Q: What does ML-HSE06 with spin–orbit coupling give for In0.8125Al0.1875P/Ge on InP(110) (remark: this method failed a lab check)?
A: The electron barrier from the first layer into the second is -0.5 eV.

Q: What does ML-HSE06 hybrid DFT give for rhombohedral Ca3LaO4 (R-3m)?
A: The estimated band gap is 0.0 eV.